Estimates for ideal, clean interfaces

Compound, Functional, Remark, W_sep [J m⁻²]
I41/amd YSi2(001) on F-43m ScPdSb(100), ML-predicted r2SCAN+rVV10, this method failed a lab check: work of separation, 1.96
Ni(100)/LuVO4(110) interface, ML-predicted r2SCAN+rVV10, this method failed a lab check: work of separation, 1.45